| Crystal | Space group | System | Functional | Energy to exchange two nearby atoms [eV] |
|---|---|---|---|---|
| tetragonal Ge2Mn | I4/mcm | pair of Mn_Ge and Ge_Mn antisite defects, charge: 0 | ML-r2SCAN meta-GGA | 2.29 |
| orthorhombic Ba3Sc2Te12Y4 | Pnma | pair of Ba_Y and Y_Ba antisite defects, charge: 0 | ML-r2SCAN+rVV10 | 1.63 |
| orthorhombic GaN4Y6 | Cmcm | pair of Ga_Y and Y_Ga antisite defects, charge: 0 | ML-r2SCAN meta-GGA | 5.06 |
| ScBi2O6 | P21/c | Bi and Sc on each other's sites, charge: 0 | ML-r2SCAN meta-GGA | 0.31 |
| orthorhombic In2O5Sn | Cmcm | pair of Sn_In and In_Sn antisite defects, charge: 0 | ML-r2SCAN meta-GGA | 0.25 |
| orthorhombic BeLiSiSr | Cmcm | pair of Li_Be and Be_Li antisite defects, charge: 0 | ML-r2SCAN meta-GGA | 0.42 |
| Pd3Sn4 | C2/m | Pd and Sn on each other's sites, charge: 0 | ML-r2SCAN meta-GGA | 1.59 |
| monoclinic AsBNi3 | C2/m | pair of Ni_B and B_Ni antisite defects, charge: 0 | ML-r2SCAN meta-GGA | 1.85 |